Machine-learning estimates, not calculations

| formula | functional | remark | work of separation [J/m2] |
|---|---|---|---|
| Ca-terminated CaZrO3(010)/Nb(110) interface | ML-r2SCAN+rVV10 | this method failed a lab check: a work of adhesion's change between two substrates | 1.4 |
| I4/mcm Co2B(110) on C2/m Ni3Sn4(100) | ML-r2SCAN+rVV10 | - | 3.9 |
| CaTiO3(001)/Ba2TiO4(10-1) interface | ML-r2SCAN+rVV10 | - | 1.2 |
| Nb3Te(111)/ScSi(001) interface | ML-r2SCAN+rVV10 | - | 3.1 |
| SrBi2O4(100)/KTbS2(10-14) interface | ML-r2SCAN+rVV10 | - | 0.3 |
| Im-3m Nb(111) on Fm-3m Co2FeSi(100) | ML-r2SCAN+rVV10 | - | 5 |
| InP(110)/InS(010) interface | ML-r2SCAN+rVV10 | - | 1 |
| hexagonal Co(0001)/La2O2S(01-11) interface | ML-r2SCAN+rVV10 | this method failed a lab check: work of separation | 1.2 |
| Si(100)/Ca2GeO4(010) interface | ML-r2SCAN+rVV10 | - | 1.8 |
| SrTl(100)/LiCl(100) interface | ML-r2SCAN+rVV10 | this method failed a lab check: work of separation | 0.4 |
| Gd2BiO2(001)/Nb3Au(100) interface | ML-r2SCAN+rVV10 | - | 3 |
| RbErS2(0001)/Ag2BaSnSe4(010) interface | ML-r2SCAN+rVV10 | - | 0.3 |